Approximate values from a learned model (not calculations)

amorphous SiO2/HfO2 interface modified by a layer of promethium oxide | ML-r2SCAN meta-GGA (remark: a learned potential made the glass; this method failed a lab check; the HfO2 is largely crystalline) | threshold voltage shift -0.546 V